Estimated by a model fitted to DFT

formula & symmetry & system & method & remark & result \\
\hline
NiSi2 & Fm-3m & C_Ni–V_Ni complex, fluorite-type & estimated r2SCAN & - & kinetic barrier to long-range diffusion 2.68 eV \\
2H-MoS2 & P63/mmc & complex of Zn in place of one Mo atom and a S vacancy & ML-estimated HSE06 & shallow levels aren't counted & transition level below conduction band (-2/-3) 0.17 eV \\